Surrogate-model predictions

Crystal & Theory & Remark & Work of separation [J/m²] \\
\hline
Os (0001) deposited on MnPt (110) & surrogate r2SCAN+rVV10 & - & 4.56 \\
Zr (10$\bar{1}$1) deposited on Ba$_3$As$_2$O$_8$ (0001) & surrogate r2SCAN+rVV10 & this method failed a lab check: work of separation & 0.78 \\
AgAlSe$_2$ (101) deposited on BAs (110) & surrogate r2SCAN+rVV10 & - & 0.79 \\
Y (0001) on InTaO$_4$ ($\bar{1}$11) (wolframite type) & surrogate r2SCAN+rVV10 & this method failed a lab check: a work of adhesion's change between two substrates & 3.63 \\
Na (110) deposited on CuAl (001) & surrogate r2SCAN+rVV10 & - & 1.45 \\
Pt (001) on Ta$_3$N$_5$ (011) (pseudobrookite type) & surrogate r2SCAN+rVV10 & this method failed its lab check & 2.33 \\
ZnCl$_2$ (010) deposited on RuSb$_2$ (010) & surrogate r2SCAN+rVV10 & - & 0.7 \\
IrSi (011) deposited on TiO$_2$ (101) (P4$_2$/mnm) & surrogate r2SCAN+rVV10 & this method failed a lab check: work of separation & 1.41 \\
ZrC (100) deposited on BaBr$_2$ (100) & surrogate r2SCAN+rVV10 & this method failed a lab check: work of separation & 0.42 \\
Ir$_2$Si (100) deposited on Cu$_3$TaS$_4$ (100) & surrogate r2SCAN+rVV10 & this method failed a lab check: work of separation & 2.08 \\
P63/mmc Zn(0001) on Cmcm BaPd(010) & surrogate r2SCAN+rVV10 & - & 1.25 \\
body-centered cubic W (111) deposited on Cs (111) & surrogate r2SCAN+rVV10 & - & 0.84 \\
V$_2$AlC (0001) deposited on TlI (001) & surrogate r2SCAN+rVV10 & this method failed a lab check: work of separation & 1.46 \\
Ni$_3$B (001) deposited on Mo$_2$C (111) & surrogate r2SCAN+rVV10 & - & 4.74 \\
TlF (100) deposited on AlInN$_2$ (010) [wurtzite (10-10)] & surrogate r2SCAN+rVV10 & - & 0.67 \\
CuPd (110) on Ta-terminated TaN (0001) (tungsten carbide structure) & surrogate r2SCAN+rVV10 & this method has passed no lab check, and failed one on pairs that react & 5 \\
TbZn (100) deposited on LaSn$_3$ (111) & surrogate r2SCAN+rVV10 & - & 1.98 \\
YbIn (111) deposited on tetragonal GeO$_2$ (101) & surrogate r2SCAN+rVV10 & this method failed a lab check: work of separation & 2.1 \\
BaAg$_5$ (10$\bar{1}$0) deposited on Zn$_2$SnO$_4$ (010) [spinel (110)] & surrogate r2SCAN+rVV10 & this method failed a lab check: work of separation & 2.43 \\
Sb$_2$Te$_3$ (0001) deposited on SrTiN$_2$ (001) & surrogate r2SCAN+rVV10 & - & 0.6 \\
ilmenite-type CaSnO$_3$ (10$\bar{1}$4) deposited on Ba$_3$V$_2$O$_8$ (01$\bar{1}$2) & surrogate r2SCAN+rVV10 & - & 1.04 \\
Rb$_2$S (110) deposited on GdAlO$_3$ (001) & surrogate r2SCAN+rVV10 & - & 0.76 \\
Pbcn FeAl3Si2(100) on P-62m TaN(11-20) & surrogate r2SCAN+rVV10 & - & 2.11 \\
Pt$_2$B (0001) deposited on HfMo$_2$ (110) & surrogate r2SCAN+rVV10 & - & 4.85 \\
ThOS (001) deposited on LiOH (001) & surrogate r2SCAN+rVV10 & - & 0.22 \\
P63/mmc Tm(10-11) on P21/c LaVO4(010) & surrogate r2SCAN+rVV10 & this method failed a lab check: work of separation & 2.39 \\
R32 Ni3Se2(10-11) on P4/mmm CuAu(001) & surrogate r2SCAN+rVV10 & - & 2.21 \\
Hf$_2$N$_2$S (0001) deposited on V$_2$O$_5$ (001) & surrogate r2SCAN+rVV10 & - & 0.8 \\
Imm2 Cu2SnTe3(010) on Fd-3m YNi2(100) & surrogate r2SCAN+rVV10 & - & 2.55 \\
ThN (111) deposited on Bi (01$\bar{1}$2) & surrogate r2SCAN+rVV10 & - & 2.38 \\
YRh$_2$ (100) deposited on Ni (100) & surrogate r2SCAN+rVV10 & - & 3.53 \\
CuAu$_3$ (111) deposited on Co$_2$MnGa (110) & surrogate r2SCAN+rVV10 & - & 3.02 \\